ML estimates for real and hypothetical materials

At the ML-r2SCAN+rVV10 with HSE06 band edges level, I4/mmm NbGa3(001) on R-3m Bi2GeTe4(0001) (remark: this method failed a lab check) shows a barrier height Φ_Bn of -0.44 eV.
At the ML-r2SCAN+rVV10 with HSE06 band edges level, the cubic Co2MnSi (110)/fluorite CaF2 (110) contact (remark: this method failed a lab check) shows a barrier height Φ_Bn of 3.64 eV.
At the ML-r2SCAN+rVV10 with HSE06 band edges level, P42/mnm TaO2(110) on Fm-3m KF(100), fit 2 (remark: this method failed a lab check) shows a barrier height Φ_Bn of 1.71 eV.
At the ML-r2SCAN+rVV10 with HSE06 band edges level, P6/mmm YSi2(10-11) on Fm-3m RbI(100) (remark: this method failed a lab check) shows a barrier height Φ_Bn of 1.89 eV.
According to ML-r2SCAN+rVV10 with HSE06 band edges, the cubic LaPd3 (100)/enargite Cu3AsS4 (010) contact (remark: this method failed a lab check) has a barrier height Φ_Bn of 0.38 eV.
According to ML-r2SCAN+rVV10 with HSE06 band edges, the monoclinic CuAl (001)/monoclinic SrGa4O7 (110) contact (remark: this method failed a lab check) has a barrier height Φ_Bn of 0.38 eV.
At the ML-r2SCAN+rVV10 with HSE06 band edges level, P63/mmc Co(0001) on Fm-3m PbTe(100) (remark: this method failed a lab check) shows a barrier height Φ_Bn of -0.42 eV.
According to ML-r2SCAN+rVV10 with HSE06 band edges, Im-3m Mo(110) on I-42d AgGaSe2(101) (remark: this method failed a lab check) has a barrier height Φ_Bn of 0.35 eV.